Estimated by a model fitted to DFT

Crystal & Functional & Remark & Work of separation [J m⁻²] \\
\hline
YB$_{4}$ (001) [P4/mbm] on a TaMoN (001) [P4/nmm] substrate & surrogate r2SCAN+rVV10 & - & 2.15 \\
Au (111) [Fm$\bar{3}$m] on a MgTiO$_{3}$ (0001) [R$\bar{3}$] substrate & surrogate r2SCAN+rVV10 & this method failed a lab check: work of separation & 0.81 \\
P-6m2 MoP(0001) on P63/mmc Pm(0001) & surrogate r2SCAN+rVV10 & - & 3.67 \\
Pnma Ca2SiO4(010) on R-3c PrAlO3(01-12) & surrogate r2SCAN+rVV10 & - & 2.2 \\
Cmcm HfGe2(010) on P6/mmm LaCu2(10-11) & surrogate r2SCAN+rVV10 & - & 2.62 \\
AlGaAs$_{2}$ (001) [P$\bar{4}$m2] [zincblende (100)] on a LaCuOS (102) [P4/nmm] substrate & surrogate r2SCAN+rVV10 & - & 0.93 \\
Cu$_{2}$ZnGeSe$_{4}$ (001) [I$\bar{4}$2m] on a NaHoS$_{2}$ (10$\bar{1}$4) [R$\bar{3}$m] substrate & surrogate r2SCAN+rVV10 & - & 0.72 \\
Pm-3m Ti3InN(100) on P6/mmm LaZn5(10-10) & surrogate r2SCAN+rVV10 & - & 2.72 \\
Pt$_{2}$Si (101) [I4/mmm] on a Te$_{2}$O$_{5}$ (001) [P2$_{1}$] substrate & surrogate r2SCAN+rVV10 & this method failed a lab check: work of separation & 0.91 \\
NaYS$_{2}$ (0001) [R$\bar{3}$m] on an AgScSe$_{2}$ (0001) [P$\bar{3}$m1] substrate & surrogate r2SCAN+rVV10 & - & 1.41 \\
BaHfN$_{2}$ (001) [P4/nmm] on a ScPO$_{4}$ (110) [I4$_{1}$/amd] substrate & surrogate r2SCAN+rVV10 & - & 0.64 \\
AuSn$_{4}$ (010) [Ccce] on a MgSb$_{2}$O$_{6}$ (100) [P4$_{2}$/mnm] substrate & surrogate r2SCAN+rVV10 & this method failed a lab check: work of separation & 1.1 \\
Ca (111) [Fm$\bar{3}$m] on a Ta$_{3}$AlC$_{2}$ (0001) [P6$_{3}$/mmc] substrate & surrogate r2SCAN+rVV10 & - & 2.22 \\
CoPt (001) [P4/mmm] on a TiIr$_{3}$ (111) [Pm$\bar{3}$m] substrate & surrogate r2SCAN+rVV10 & - & 4.87 \\
AlP (100) [F$\bar{4}$3m] on a ZnO (11$\bar{2}$0) [P6$_{3}$mc] substrate & surrogate r2SCAN+rVV10 & - & 2.67 \\
Ti$_{3}$O (10$\bar{1}$0) [P$\bar{3}$1c] on a CoPt (101) [P4/mmm] substrate & surrogate r2SCAN+rVV10 & - & 4.2 \\